Machine-learning estimates, not calculations

When Pm-3m NdZn(110) on P63mc MgTe(11-20) is calculated with surrogate r2SCAN+rVV10 (remark: this method failed a lab check: work of separation), the work of separation W<sub>sep</sub> is 1.03 J/m^2.
We ran surrogate r2SCAN+rVV10 on the Ru(0001) (P6<sub>3</sub>/mmc)/CoPt(001) (P4/mmm) interface and found that its work of separation W<sub>sep</sub> is 4.91 J/m^2.
We ran surrogate r2SCAN+rVV10 on the CdCl<sub>2</sub>(0001) (R-3m)/Ag<sub>3</sub>AsS<sub>4</sub>(010) (Pmn2<sub>1</sub>) interface and found that its work of separation W<sub>sep</sub> is 0.23 J/m^2.
We ran surrogate r2SCAN+rVV10 on P21/m HfS3(001) on F-43m CdTe(110) and found that its work of separation W<sub>sep</sub> is 0.18 J/m^2.